Estimates for ideal, clean interfaces

Task: estimate the estimated r2SCAN+rVV10 result for P-6m2 NbN(10-10) on P63/mmc WB2(10-12).
Answer: work of separation 2.63 J/m^2

Q: What does estimated r2SCAN+rVV10 give for Fd-3m C(100) on Pnma CaZrO3(010)?
A: The work of separation is 3 J/m^2.